Machine-learning estimates, not calculations

{"compound": "4H-SiC", "space_group": "P63mc", "system": "Pd on Si's site next to interstitial Cu", "method": "ML-estimated DFT-HSE06", "remark": "shallow levels aren't counted", "(+/0) defect level above the top of the valence band [eV]": 0.57}